Estimated by a model fitted to DFT

* Pb<sub>3</sub>O<sub>4</sub> (100) covered by TiW (100) [bcc (100)]: ML-predicted r2SCAN+rVV10 (remark: this method failed a lab check: work of separation) work of separation 3.8 J/m²
* InGaP<sub>2</sub> (100) [zincblende (110)] covered by SiO<sub>2</sub> (100) [P4<sub>1</sub>2<sub>1</sub>2]: ML-predicted r2SCAN+rVV10 work of separation 1.8 J/m²
* GeS<sub>2</sub> (001) covered by TlInSe<sub>2</sub> (100): ML-predicted r2SCAN+rVV10 work of separation 0.2 J/m²
* interface between Ti (0001) and Co-terminated FeSi-structured CoSi (111): ML-predicted r2SCAN+rVV10 (remark: this method has passed no lab check, and failed one on pairs that react) work of separation 4.6 J/m²
* Li<sub>3</sub>Sb (100) covered by MgB<sub>2</sub> (10-11): ML-predicted r2SCAN+rVV10 (remark: this method failed a lab check: work of separation) work of separation 1.2 J/m²
* NbPd<sub>3</sub> (001) covered by LaRh<sub>2</sub> (100): ML-predicted r2SCAN+rVV10 work of separation 4.5 J/m²
* PdGe (101) covered by ZrB<sub>2</sub> (11-20): ML-predicted r2SCAN+rVV10 work of separation 3.2 J/m²
* interface between Mg (0001) and Zr-terminated aluminium diboride-structured ZrB<sub>2</sub> (0001): ML-predicted r2SCAN+rVV10 (remark: this method has passed no lab check, and failed one on pairs that react) work of separation 2.4 J/m²
* P-43m Cu3TaTe4(110) on F-43m BAs(110): ML-predicted r2SCAN+rVV10 work of separation 0.7 J/m²
* TiAlN<sub>2</sub> (001) [rock salt (100)] covered by ZrNi<sub>3</sub> (10-10): ML-predicted r2SCAN+rVV10 work of separation 3.4 J/m²
* Ru (10-11) covered by Cu<sub>3</sub>Au (110): ML-predicted r2SCAN+rVV10 work of separation 3.9 J/m²
* SmSI (0001) covered by Po (100): ML-predicted r2SCAN+rVV10 (remark: this method failed a lab check: work of separation) work of separation 0.2 J/m²
* trigonal SiO<sub>2</sub> (01-11) covered by Yb (111): ML-predicted r2SCAN+rVV10 (remark: this method failed a lab check: work of separation) work of separation 2.3 J/m²
* TiSi (110) covered by NbIr (100): ML-predicted r2SCAN+rVV10 work of separation 4.5 J/m²
* Zr (0001) covered by NbTe<sub>2</sub> (20-1): ML-predicted r2SCAN+rVV10 work of separation 2.1 J/m²
* ZnWO<sub>4</sub> (010) covered by TeO<sub>2</sub> (101): ML-predicted r2SCAN+rVV10 work of separation 0.6 J/m²